# A fitted model's guesses for possibly hypothetical materials (not simulated directly)

Ag8Mg4VSc3F28 (Pm) | ML-HSE06 | estimated energy gap 3.1 eV
HgCd3Se4 (P312) | ML-HSE06 | estimated energy gap 1.1 eV
LaSCl (Pnma) | ML-HSE06+D3 | estimated energy gap 3.2 eV
LaYScAlO₆ (P4₂, No. 77) | ML-HSE06 | estimated energy gap 6.1 eV
C12H16Rb2MgN12O16 (C2/m) | ML-HSE06 | estimated energy gap 6.4 eV
ZrPd₃O₈ (C2, No. 5) | ML-HSE06 | estimated energy gap 2.2 eV
In₃₅RuN₃₆ (Cm, No. 8) | ML-HSE06 | estimated energy gap 0.5 eV
NdCuW₂O₈ (C222, No. 21) | ML-DD-r2SCANH with spin-orbit coupling (remark: 4f levels left out) | estimated energy gap 3.1 eV